Approximate values from a learned model for known or invented materials (not simulated directly)

tantalum pentoxide (100)/rhenium(0001) interface
functional: ML-r²SCAN+rVV10 with HSE06 band edges
n-type SBH: 1.13 eV